Machine-learning estimates, not calculations

formula & theory & remark & work of separation [J/m²] \\
\hline
Fm-3m Au(110) on P63/mmc V2AlC(0001) & ML-estimated r2SCAN+rVV10 & - & 3.55 \\
Ba₃SnO(100) deposited on ZrGe(010) & ML-estimated r2SCAN+rVV10 & - & 1.51 \\
Fm-3m Co2MnAl(111) on Pm-3n W(111) & ML-estimated r2SCAN+rVV10 & - & 6.29 \\
hexagonal Si₃N₄(11-20) deposited on LiAlGe(110) & ML-estimated r2SCAN+rVV10 & - & 1.98 \\
Te(10-10) deposited on Mg₃Nb₆O₁₁(01-12) & ML-estimated r2SCAN+rVV10 & - & 1.47 \\
P63/mmc Ti2AlC(0001) on Pm-3m TbMg(111) & ML-estimated r2SCAN+rVV10 & - & 2.8 \\
AlTi₄N₃(0001) deposited on PrB₆(111) & ML-estimated r2SCAN+rVV10 & - & 4.05 \\
NdAlO₃(10-14) deposited on Lu₂WO₆(001) & ML-estimated r2SCAN+rVV10 & - & 2.64 \\
P63/mmc Zr(10-11) on I41/amd Sn(100) & ML-estimated r2SCAN+rVV10 & - & 3.08 \\
Rh(111) on NaTaO3(010) (orthorhombic perovskite structure) & ML-estimated r2SCAN+rVV10 & this method failed a lab check: a work of adhesion's change between two substrates & 0.8 \\
Pd₇Se₄(110) deposited on ZnGeN₂(100) & ML-estimated r2SCAN+rVV10 & this method failed a lab check: work of separation & 1.72 \\
rhombohedral LaAlO₃(11-20) deposited on Ca₃SiO(001) & ML-estimated r2SCAN+rVV10 & - & 1.03 \\
NbAs₂(001) deposited on cubic La₂O₃(110) & ML-estimated r2SCAN+rVV10 & this method failed a lab check: work of separation & 1.32 \\
Pmn21 Cu2MgSiS4(110) on Fm-3m BaS(100) & ML-estimated r2SCAN+rVV10 & - & 0.5 \\
TiAl₃(001) deposited on Au(111) & ML-estimated r2SCAN+rVV10 & - & 3.32 \\
P21/m HfS3(001) on Fd-3m Ca2Ta2O7(110) & ML-estimated r2SCAN+rVV10 & - & 0.3 \\
Pnma HfSi(001) on I4/mmm WSi2(110) & ML-estimated r2SCAN+rVV10 & - & 3.17 \\
PdCoO₂(01-15) deposited on AgBr(100) & ML-estimated r2SCAN+rVV10 & this method failed a lab check: work of separation & 1.24 \\
Im-3m Mo(110) on P213 RhSi(110) & ML-estimated r2SCAN+rVV10 & - & 4.07 \\
NdCd(100) deposited on InGaN₂(010) [wurtzite (10-10)] & ML-estimated r2SCAN+rVV10 & this method failed a lab check: work of separation & 3 \\
Ir₄Si₅(001) deposited on YGe(111) & ML-estimated r2SCAN+rVV10 & - & 2.45 \\
Pd₂B(010) deposited on cubic GeTe(100) & ML-estimated r2SCAN+rVV10 & this method failed a lab check: work of separation & 1.46 \\
HfB₂(0001) deposited on ZrN(100) & ML-estimated r2SCAN+rVV10 & - & 3.19 \\
cubic GeTe(111) deposited on SrS(100) & ML-estimated r2SCAN+rVV10 & - & 0.37 \\
P4/nmm LaOF(001) on Fd-3m ZnGa2O4(100) & ML-estimated r2SCAN+rVV10 & - & 2.35 \\
BaGeF₆(10-10) deposited on tetragonal HfO₂(001) & ML-estimated r2SCAN+rVV10 & - & 0.42 \\
Nd(0001) deposited on MgB₂(10-10) & ML-estimated r2SCAN+rVV10 & - & 3.57 \\
HfGe₂(021) deposited on SiGe(110) & ML-estimated r2SCAN+rVV10 & this method failed a lab check: work of separation & 1.86 \\
Ta₂GaC(0001) deposited on Ru(0001) & ML-estimated r2SCAN+rVV10 & - & 6.02 \\
Mo(110) deposited on Nd₂O₃(0001) & ML-estimated r2SCAN+rVV10 & this method failed a lab check: work of separation & 1.68 \\
TlBiS₂(10-14) deposited on CsAu(100) & ML-estimated r2SCAN+rVV10 & - & 0.57 \\
Cu₂HgSiSe₄(110) deposited on Rb₂O(100) & ML-estimated r2SCAN+rVV10 & - & 0.68 \\